Estimated by a model fitted to DFT

1. SrSn (111)/ThTe (110) interface: ML-r2SCAN+rVV10 work per unit area to separate the interface into two free surfaces 1.47 J m⁻²
2. P21/m TaS3(10-1) on I-42d CuGaSe2(101): ML-r2SCAN+rVV10 (remark: this method failed a lab check: work of separation) work per unit area to separate the interface into two free surfaces 0.34 J m⁻²